Learned estimates of DFT results for materials that may not exist

[ML-r2SCAN+rVV10] non-crystalline As20Sb52Te28 (remark: a learned potential made the glass): density = 5.93 g/cm³
[ML-r2SCAN+U] Bi4Mo2TeO15 [C2/c, monoclinic], neutral Va(O) defect, O-rich chemical potentials: defect formation energy = 1.71 eV
[an ML model of the study of a defect (r2SCAN+rVV10, against HSE06's band edges)] Bi4SiSe7 [P-3m1, trigonal], H(i) defect (remark: further charges may be stable): defect's formation energy in mid-gap, under the growth that favours it = 0.83 eV
[ML-DFT (r2SCAN)] Gd3HfN4 [Cmmm, orthorhombic]: energy of formation = -1.86 eV/atom